All values below are estimates from a machine-learned model of what the named method would give, not calculations or measurements. Some random noise has been added.

Going by ML-r²SCAN+rVV10, the relaxed interfacial work of separation for TiN(001) on Zr-terminated ZrB2(0001) with 1.2e15 atoms/cm² of boron where the two meet (remark: this method has passed no lab check, and failed one on pairs that react) should be 3.6 J/m².
ML-r²SCAN+rVV10 puts the relaxed work of separation for Cu(111) on corundum-type Al2O3(11-20) with an amount of boron equivalent to 0.21 ML trapped beneath the film (remark: this method failed a lab check: a work of adhesion's change between two substrates) at 1.5 J/m².
For Cr(110) on N-terminated ε-TaN-type TaN(11-21) with 5.7e14 atoms/cm² of oxygen between them (remark: this method has passed no lab check, and failed one on pairs that react), the ML-r²SCAN+rVV10 film-substrate work of separation (including relaxation, with the impurity remaining on the surface where it is more stable) is 2.26 J/m².
Within the ML-r²SCAN approximation, the impurity-modified work of separation for NiSi(111) coated with Sb(0001), with chromium at a dose of 1.3e15 cm^-2 at the boundary (remark: not checked against measurements) takes the value 2.01 J/m².
This section concerns the W(110)/YAlO3(010) stack with an amount of carbon equivalent to 0.19 ML between the layers (remark: not checked against measurements), whose relaxed interfacial work of separation in ML-r²SCAN is 1.83 J/m².
In the ML-r²SCAN+rVV10 description of Os(0001) deposited over oxygen impurities at 4.8e14 cm⁻² on RuSi(110) (remark: this method has passed no lab check, and failed one on pairs that react), the relaxed interfacial work of separation is 2.4 J/m².
This section concerns the Cr(110)/rutile-type GeO2(110) boundary decorated with 2.8 atoms of silicon per square nanometre (remark: this method failed a lab check: a work of adhesion's change between two substrates), whose relaxed separation work (lower of the values for leaving the impurity on the film or on the substrate) in ML-r²SCAN+rVV10 is about 1.42 J/m².
With exchange and correlation described by ML-r²SCAN+rVV10, the relaxed work of separation (impurity left on the energetically preferred surface) for Ir(111) in contact with Sr-terminated SrHfO3(010) across an interface containing 9.0e14 atoms/cm² of oxygen (remark: this method failed a lab check: a work of adhesion's change between two substrates) is 0.95 J/m².
The ML-r²SCAN prediction for the work of separation after relaxation of SrO-terminated SrTiO3(001) coated with Nb(110), with a sheet density of 7.2e14 boron atoms per cm² at the boundary (remark: not checked against measurements) is about 1.52 J/m².
The ML-r²SCAN result for the relaxed film-substrate work of separation of Ag(001) on CaF2(111) with 1.2e15 atoms/cm² of nitrogen trapped beneath the film (remark: not checked against measurements) is about 0.1 J/m².
For the separation energy per unit area (after relaxation, impurity kept on the side that minimizes the energy) of the TiAl(101)/NiSi2(111) interface with 2/3 ML of phosphorus (remark: this method has passed no lab check, and failed one on pairs that react), ML-r²SCAN+rVV10 yields 1.43 J/m².
